- AuRbCsBr (R3m): ML-r2SCAN+rVV10 shifted to the HSE06 gap long-wavelength index of refraction 1.86
- O23H18Ag2N12 (P1): ML-r2SCAN+rVV10 shifted to the HSE06 gap long-wavelength index of refraction 1.69
- Mg4ZnS5 (I-4): ML-r2SCAN shifted to the HSE06 gap long-wavelength index of refraction 2.02
- C16H16InClFeO3 (P-1): ML-r2SCAN+rVV10 shifted to the HSE06 gap long-wavelength index of refraction 1.77
- K3LiF4 (R-3c): ML-r2SCAN shifted to the HSE06 gap long-wavelength index of refraction 1.384
- Lu2VO5 (C2/c): ML-r2SCAN+U shifted to the HSE06 gap long-wavelength index of refraction 1.97
- NiRbH3 (Pm-3m): ML-r2SCAN shifted to the HSE06 gap long-wavelength index of refraction 2.30
- SiAs2Se7 (P21/c): ML-r2SCAN shifted to the HSE06 gap with spin–orbit coupling long-wavelength index of refraction 2.69
- Ir5H3N2S2 (P21): ML-r2SCAN+rVV10 shifted to the HSE06 gap long-wavelength index of refraction 3.72
- C7H3IO6U (P212121): ML-r2SCAN+rVV10 shifted to the HSE06 gap long-wavelength index of refraction 1.85
- NaBAsOF7 (C2/c): ML-r2SCAN+rVV10 shifted to the HSE06 gap long-wavelength index of refraction 1.393
- Ag2TlCsI4 (I222): ML-r2SCAN+rVV10 shifted to the HSE06 gap long-wavelength index of refraction 2.12